Estimates, from a fitted model

For each compound: ML-estimated Debye temperature [kelvins]; ML-estimated formation enthalpy [eV/atom]; ML-estimated volume per atom [Å³/atom]
Cd(AsS2)2 [Pnma, #62]: 207, -0.32, 23.0
MnFe6: 443, 0.00, 12.08
Sm4Sn21Pd10 [C2/m, #12]: 222, -0.61, 22.1
C0.8N0.2: 639, 0.20, 10.00
Ni0.85V2Se3.25S0.75: 288, -0.80, 17.35
Ca2Ge3Ga4S11: 283, -1.00, 22.6
Fe0.3Co0.7Sb2S4 [Pnma, #62]: 242, -0.36, 21.4
AuPtAl: 239, -0.64, 15.32